Calculated results with some random noise added

crystal & space group & case & functional & pair binding energy at total charge +2 [eV] \\
\hline
InGaZnO4 & P2/m & Ga on Zn's site next to Sn on Ga's site, an ordered alloy & approximate HSE06 & -0.45 \\